* SrOsO3 (Pnma), (210) surface: ML-DFT-r2SCAN work function 4.16 eV
* (001)-oriented YHf4Ta2N6 surface (No. 35): ML-DFT-r2SCAN surface energy 2.14 J/m2